| Formula | Space group | Functional | Predicted energy band gap [eV] |
|---|---|---|---|
| Ga₂S | #164 | ML-HSE06+D3 | 0.00 |